Machine-learning estimates, not calculations

Ni(001) on CeO2(110) (fluorite structure); ML-predicted r2SCAN+rVV10 (remark: this method failed a lab check: a work of adhesion's change between two substrates); work of separation 1.9 J/m²
rock-salt ThGe(100)/tetragonal InGaAs$_2$(100) [zincblende (110)] interface; ML-predicted r2SCAN+rVV10 (remark: this method failed a lab check: work of separation); work of separation 1.1 J/m²
α-Ga(001)/tetragonal Cu$_2$S(100) interface; ML-predicted r2SCAN+rVV10 (remark: this method failed a lab check: work of separation); work of separation 0.9 J/m²
hexagonal MoS$_2$(0001)/layered LiNbO$_2$(0001) interface; ML-predicted r2SCAN+rVV10; work of separation 0.7 J/m²
tetragonal TaAs(101)/rhombohedral BaSiF$_6$(11$\bar{2}$0) interface; ML-predicted r2SCAN+rVV10 (remark: this method failed a lab check: work of separation); work of separation 0.3 J/m²
cubic HfW$_2$(111)/cubic ScSe(100) interface; ML-predicted r2SCAN+rVV10; work of separation 2.3 J/m²
Au(111) on BaF2(110) (fluorite structure); ML-predicted r2SCAN+rVV10 (remark: this method failed a lab check: a work of adhesion's change between two substrates); work of separation 0.4 J/m²
full-Heusler Co$_2$FeAl(100)/body-centered cubic Na(110) interface; ML-predicted r2SCAN+rVV10; work of separation 1.3 J/m²
Fe(110) in contact with YB$_2$(10$\bar{1}$1) (aluminium diboride structure); ML-predicted r2SCAN+rVV10 (remark: this method has passed no lab check, and failed one on pairs that react); work of separation 3.8 J/m²
cubic KHgF$_3$(100)/rhombohedral Fe$_2$O$_3$(0001) interface; ML-predicted r2SCAN+rVV10; work of separation 1.7 J/m²
rhombohedral MoB$_2$(10$\bar{1}$4)/cubic AgBr(100) interface; ML-predicted r2SCAN+rVV10 (remark: this method failed a lab check: work of separation); work of separation 1.2 J/m²
P21212 Pd7Se4(110) on P6/mmm TiB2(0001); ML-predicted r2SCAN+rVV10; work of separation 4.7 J/m²
rhombohedral Ni$_3$Se$_2$(10$\bar{1}$1)/rhombohedral Ba$_3$Nb$_2$O$_8$(0001) interface; ML-predicted r2SCAN+rVV10 (remark: this method failed a lab check: work of separation); work of separation 0.3 J/m²
Ag2BaSnSe4 (010) (I222) with a Ba2NF (0001) (R-3m) overlayer; ML-predicted r2SCAN+rVV10; work of separation 0.8 J/m²
TaN(10$\bar{1}$0) [P$\bar{6}$2m]/TiO$_2$(101) [I4$_1$/amd] interface; ML-predicted r2SCAN+rVV10 (remark: this method failed a lab check: work of separation); work of separation 2.8 J/m²
cubic TiPtSn(110)/orthorhombic Ca$_2$Ge(011) interface; ML-predicted r2SCAN+rVV10; work of separation 1.9 J/m²
tetragonal FeNi(100)/hexagonal VB$_2$(10$\bar{1}$1) interface; ML-predicted r2SCAN+rVV10; work of separation 3.9 J/m²
orthorhombic PbO(100)/tetragonal Ca$_4$As$_2$O(101) interface; ML-predicted r2SCAN+rVV10; work of separation 0.6 J/m²
Cmce LaOS(110) on P-62m CaAgAs(10-10); ML-predicted r2SCAN+rVV10; work of separation 1.4 J/m²
W(110) on B-ended AlB2(0001) (aluminium diboride structure); ML-predicted r2SCAN+rVV10 (remark: this method has passed no lab check, and failed one on pairs that react); work of separation 5.1 J/m²
γ-Mg$_2$GeO$_4$(110)/cubic BP(110) interface; ML-predicted r2SCAN+rVV10; work of separation 2.1 J/m²
hexagonal NiSb(10$\bar{1}$1)/cubic Ge(100) interface; ML-predicted r2SCAN+rVV10 (remark: this method failed a lab check: work of separation); work of separation 2.4 J/m²
Zn(0001) in contact with TiB(210) (FeB structure); ML-predicted r2SCAN+rVV10 (remark: this method has passed no lab check, and failed one on pairs that react); work of separation 2.6 J/m²
tetragonal NbP(001)/tetragonal Zr$_9$S$_2$(001) interface; ML-predicted r2SCAN+rVV10; work of separation 4.2 J/m²